1. Al₃Sc (111)/ZnO (10−10) (wurtzite structure): ML-r2SCAN+rVV10 with HSE06 band edges electron barrier -0.32 eV
2. Tl(0001) on LaOCl(001) (matlockite structure): ML-r2SCAN+rVV10 with HSE06 band edges electron barrier 1.19 eV
3. Ir (001)/La₂SiO₅ (100) (X1 oxyorthosilicate structure): ML-r2SCAN+rVV10 with HSE06 band edges electron barrier 3.29 eV
4. NiAl (110)/Sn-terminated SrSnO₃ (010) (orthorhombic perovskite structure): ML-r2SCAN+rVV10 with HSE06 band edges electron barrier 0.58 eV
5. W (110)/LiAlO₂ (100) (γ-LiAlO2 structure): ML-r2SCAN+rVV10 with HSE06 band edges electron barrier 2.28 eV
6. Ni (111)/SnO₂ (101) (rutile structure): ML-r2SCAN+rVV10 with HSE06 band edges electron barrier 0.05 eV
7. Ba (110)/CaF₂ (110) (fluorite structure): ML-r2SCAN+rVV10 with HSE06 band edges electron barrier 1.69 eV
8. Cr (110)/YTaO₄ (010) (M′-fergusonite structure): ML-r2SCAN+rVV10 with HSE06 band edges electron barrier 1.13 eV
9. Ti (0001)/NaTaO₃ (120) (orthorhombic perovskite structure): ML-r2SCAN+rVV10 with HSE06 band edges electron barrier -0.05 eV
10. Ga (010)/Al₂O₃ (11−20) (corundum structure): ML-r2SCAN+rVV10 with HSE06 band edges electron barrier 3.14 eV
11. Os (0001)/Ta₂O₅ (100) (B-type pentoxide structure): ML-r2SCAN+rVV10 with HSE06 band edges electron barrier 1.35 eV
12. Sb (0001)/LiYF₄ (112) (scheelite structure): ML-r2SCAN+rVV10 with HSE06 band edges electron barrier 4.32 eV
13. Li(110) on MgTiO3(0001) (ilmenite structure): ML-r2SCAN+rVV10 with HSE06 band edges electron barrier 0.50 eV
14. Sn(100) on Ta2O5(111) (B-type pentoxide structure): ML-r2SCAN+rVV10 with HSE06 band edges electron barrier 0.98 eV
15. Nb (110)/GeO₂ (0001) (quartz structure): ML-r2SCAN+rVV10 with HSE06 band edges electron barrier 0.78 eV
16. Ni (001)/TeO₂ (100) (paratellurite structure): ML-r2SCAN+rVV10 with HSE06 band edges electron barrier 2.06 eV